Properties predicted by machine learning for known or invented materials (not first-principles results).

When VTa/a-SiO2 is calculated with ML-DFT (r2SCAN) (remark: a learned potential made the glass), the work per unit area to separate the interface without relaxation is 2.6 J/m2.

When MgGaSe2 (P4/nmm) is calculated with ML-r²SCAN+rVV10, the E_form is -0.9 eV/atom.

We ran ML-hybrid DFT (HSE06) on GaO3Sb (P-1, no. 2) and found that its high-frequency relative permittivity is 4.1.

When Sb vacancy in SrMgSbBr (P4/nmm) is calculated with ML-r²SCAN with HSE06 band edges (remark: further charges may be stable), the (+1/0) charge transition level above the VBM is 1.5 eV.

We ran ML-r²SCAN+rVV10 on FeSn2 (110) covered by CaI2 (0001) (remark: this method failed a lab check) and found that its ideal work of separation (W_sep) is 0.2 J/m2.

We ran ML-DFT (r2SCAN) on MoSi2 on AlGaN2(0001) and found that its areal energy density of the interface is 2.2 J/m2.

When rhombohedral MoS2 (0001) covered by BaZrO3 (100) is calculated with ML-r²SCAN+rVV10 with HSE06 band edges, the valence band offset Ev(BaZrO3) − Ev(MoS2) is -0.6 eV.

When In0.1875Al0.625Ga0.1875N/Mg0.3125Hg0.6875O on GaN(0001) is calculated with ML-HSE06+SOC (remark: this method failed a lab check), the valence band offset Ev(In0.1875Al0.625Ga0.1875N) − Ev(Mg0.3125Hg0.6875O) is -0.4 eV.

When Pd in Rh at 400 K is calculated with ML-DFT (r2SCAN), the Gibbs free energy of grain boundary segregation is -0.2 eV.

We ran ML-r²SCAN+rVV10 on amorphous Sn57Mg17Ga17In9 oxide (remark: a learned potential made the glass) and found that its E_form is -2.0 eV/atom.

We ran ML-r²SCAN with HSE06 band edges on Ta2Ni on GaN(10-10) (remark: this method failed a lab check) and found that its electron Schottky barrier is 0.7 eV.

We ran ML-DD-RSH-CAM on an Al-for-Sn substitution in BaF6Sn (R-3, no. 148) (remark: further charges may be stable) and found that its (+1/0) charge transition level above the VBM is 3.2 eV.

When a (121)-oriented surface of AsInMg (P2_1/m, no. 11) is calculated with ML-RPBE, the *CH3 adsorption energy ΔE from RPBE is 1.0 eV.

When ScAsSe3 (R-3) is calculated with ML-r²SCAN and r²SCAN+rVV10, the εs is 22.

We ran ML-hybrid DFT (HSE06) on Hg4In6Se9Te2 (P2_1/m, no. 11) and found that its estimated band gap is 0.8 eV.

We ran ML-r²SCAN+rVV10 on Sn0.4W0.33Si0.27O2.33 glass (remark: a learned potential made the glass) and found that its density is 5.1 g cm⁻³.

We ran ML-r²SCAN+rVV10 on amorphous Zr oxynitride with 62% N (remark: a learned potential made the glass) and found that its modulus of elasticity in tension is 152 GPa.

We ran ML-r²SCAN+rVV10 on W0.76Al0.19Zr0.05O2.67 glass (remark: a learned potential made the glass) and found that its density is 5.1 g cm⁻³.

When Al0.6Hf0.35Y0.05O1.68 glass is calculated with ML-r²SCAN+rVV10 (remark: a learned potential made the glass), the density is 5.9 g cm⁻³.

When amorphous Si61La39 oxide is calculated with ML-r²SCAN+rVV10 (remark: a learned potential made the glass), the modulus of elasticity in tension is 73 GPa.

We ran ML-r²SCAN+rVV10 with HSE06 band edges on a Sb-for-Te substitution in BiSiTe3 (R-3, no. 148) (remark: further charges may be stable) and found that its (0/-1) charge transition level above the VBM is 0.0 eV.

We ran ML-r²SCAN+rVV10 on CdLi2S2SnTe2 (Fmm2, no. 42) (remark: without LO-TO splitting) and found that its highest optical phonon frequency at Γ is 372 cm^-1.

We ran ML-DFT (r2SCAN) on Ge8MgPt6 (R-3, no. 148) and found that its plasma energy is 3.6 eV.

We ran ML-DFT (r2SCAN) on ordered Sr0.6Ca0.4O (P4/nmm, no. 129) and found that its r2SCAN high-frequency relative permittivity is 3.5.